Machine-learning estimates, not calculations

formula & space group & system & method & remark & result \\
\hline
silica & #154 & interstitial Be (Be$_\text{i}$) diffusion, α-quartz, neutral charge state & surrogate r2SCAN & - & migration barrier 1.32 eV \\
bixbyite indium(III) oxide & #206 & F$_\text{O}$-O$_\text{i}$ complex & ML-HSE06 & - & complex binding energy (> 0 is attractive) for (F$_\text{O}$-O$_\text{i}$) (q = -1) formed from F$_\text{O}$ (q = +1) + O$_\text{i}$ (q = -2) 1.88 eV \\
4H-silicon carbide & - & Ge$_\text{Si}$-Li$_\text{i}$ complex & ML-predicted HSE06 & - & complex binding energy (> 0 is attractive) for Fermi level in the middle of the gap 0.12 eV \\
hexagonal La2O3 & P-3m1 & Ti on La's site next to interstitial Co & ML-estimated HSE06 & - & complex binding energy (> 0 is attractive) for (Ti$_\text{La}$-Co$_\text{i}$) (q = +3) formed from Ti$_\text{La}$ (q = +1) + Co$_\text{i}$ (q = +2) 0.3 eV \\
InGaZnO4 & P2/m & N on O's site next to Sb on Zn's site, an ordered alloy & estimated HSE06 & shallow levels aren't counted & trap level E$_{t}$ − E$_{v}$ (0/+) 2.74 eV \\
zirconium dioxide & #137 & interstitial Se (Se$_\text{i}$) diffusion, tetragonal, neutral charge state & ML-estimated HSE06 & - & migration barrier 1.01 eV \\
corundum (aluminum oxide) & - & Lu$_\text{Al}$-W$_\text{Al}$ complex & ML-estimated HSE06 & - & complex binding energy (> 0 is attractive) for (Lu$_\text{Al}$-W$_\text{Al}$) (q = -3) formed from Lu$_\text{Al}$ (q = 0) + W$_\text{Al}$ (q = -3) 0.82 eV \\
2H-MoS2 & P63/mmc & C on Mo's site next to Zn on Mo's site & ML-estimated HSE06 & - & complex binding energy (> 0 is attractive) for (C$_\text{Mo}$-Zn$_\text{Mo}$) (q = 0) formed from C$_\text{Mo}$ (q = 0) + Zn$_\text{Mo}$ (q = 0) 0.9 eV \\
aluminum nitride & - & interstitial vanadium diffusion, 1+ charge state & ML-estimated r2SCAN & - & migration barrier 2.37 eV \\
zinc oxide & - & Mn$_\text{Zn}$-Sb$_\text{Zn}$ complex & ML-estimated HSE06 & - & complex binding energy (> 0 is attractive) for (Mn$_\text{Zn}$-Sb$_\text{Zn}$) (q = +2) formed from Mn$_\text{Zn}$ (q = 0) + Sb$_\text{Zn}$ (q = +2) 0.35 eV \\
baddeleyite-type hafnia & - & B$_\text{Hf}$-N$_\text{O}$ complex & estimated HSE06 & shallow levels aren't counted & trap level E$_{t}$ − E$_{v}$ (3-/2-) 5.59 eV \\
zirconium silicate & #141 & In$_\text{Zr}$-Ti$_\text{Zr}$ complex & surrogate HSE06 & - & complex binding energy (> 0 is attractive) for neutral defects 0.14 eV \\
ordered Hf$_{0.5}$Zr$_{0.5}$O$_{2}$ & #7 & Sc$_\text{Hf}$-K$_\text{i}$ complex, ordered alloy & ML-HSE06 & shallow levels aren't counted & trap level E$_{t}$ − E$_{v}$ (0/+) 0.55 eV \\
silicon & - & Mn$_\text{i}$-O$_\text{i}$ complex & surrogate HSE06 & - & complex binding energy (> 0 is attractive) for (Mn$_\text{i}$-O$_\text{i}$) (q = +1) formed from Mn$_\text{i}$ (q = +1) + O$_\text{i}$ (q = 0) 0.83 eV \\
YAG & #230 & interstitial Ta (Ta$_\text{i}$) diffusion, garnet, 1+ charge state & ML-r2SCAN & - & migration barrier 1.33 eV \\
cubic yttria & #206 & Ag$_\text{Y}$-P$_\text{O}$ complex & surrogate HSE06 & - & complex binding energy (> 0 is attractive) for (Ag$_\text{Y}$-P$_\text{O}$) (q = +1) formed from Ag$_\text{Y}$ (q = -2) + P$_\text{O}$ (q = +3) 3.55 eV \\
Si2N2O & Cmc21 & N on O's site next to a vacancy of Si & ML-HSE06 & shallow levels aren't counted & trap level E$_{t}$ − E$_{v}$ (0/+) 1.6 eV \\
gallium nitride & - & Ge$_\text{Ga}$-Hf$_\text{Ga}$ complex & ML-HSE06 & shallow levels aren't counted & trap level E$_{t}$ − E$_{v}$ (0/2+) 3.19 eV \\
c-boron arsenide & - & Y$_\text{B}$-V$_\text{As}$ complex & ML-estimated HSE06 & shallow levels aren't counted & trap level E$_{t}$ − E$_{v}$ (-/0) 1.13 eV \\
monoclinic gallium(III) oxide & - & Ta$_\text{Ga}$-Te$_\text{O}$ complex & ML-HSE06 & shallow levels aren't counted & trap level E$_{t}$ − E$_{v}$ (2+/4+) 1.09 eV \\
ZnS & F-43m & Sn migration by the vacancy mechanism, zinc-blende, on Zn's site, paired with a vacancy of Zn, charge 0 & ML-r2SCAN & - & migration barrier 1.64 eV \\
zinc-blende CdTe & F-43m & interstitial Li next to interstitial N & surrogate HSE06 & - & complex binding energy (> 0 is attractive) for (Li$_\text{i}$-N$_\text{i}$) (q = +2) formed from Li$_\text{i}$ (q = +1) + N$_\text{i}$ (q = +1) 0 eV \\
gallium antimonide & - & interstitial Br (Br$_\text{i}$) diffusion, 1+ charge state & ML-r2SCAN & - & migration barrier 1.05 eV \\
zinc selenide & - & Sn$_\text{Zn}$-V$_\text{Se}$ complex & ML-estimated HSE06 & - & complex binding energy (> 0 is attractive) for Fermi level in the middle of the gap 0.85 eV \\